Provenance: each value below was estimated by a machine-learned model emulating the named method, and none was calculated or measured. Some random noise has been added.

Note on a nearest-neighbor V_{Zn}–Sb_{O} pair in wurtzite ZnO (P6_3mc): binding energy (positive if they attract) (between neutral defects) with ML-predicted HSE06 hybrid DFT is 4.0 eV.
The ML-predicted HSE06 hybrid DFT value of the binding energy of the complex (positive if bound) for neutral defects for the palladium-zirconium pair (PdAl–ZrAl) in zincblende aluminium arsenide (F4̄3m, no. 216) is 1.03 eV.
Method: ML-predicted HSE06 hybrid DFT; property: pairing energy (neutral pair from neutral constituents, > 0 is attractive); structure: the tantalum-oxygen pair (Ta_In–O_i) in CuAu-I ordered In0.5Ga0.5As (ordered arrangement of the alloy atoms); value: about 1.6 eV.
Checked the ML-predicted HSE06 hybrid DFT complex binding energy (> 0 is attractive) for neutral defects for the (P_Hf–Fe_i) defect complex in monoclinic hafnium oxide and got about 4.28 eV.
Question: For F_O-Auᵢ in hexagonal lanthana, what is the pair binding energy (positive = bound) for neutral defects in ML-predicted HSE06 hybrid DFT? Answer: 3.6 eV.
The ML-predicted HSE06 hybrid DFT number for the pair binding energy (neutral defects, energy cost of separating the pair) of the Li_i-F_i complex in hexagonal La2O3 is about 4.1 eV.
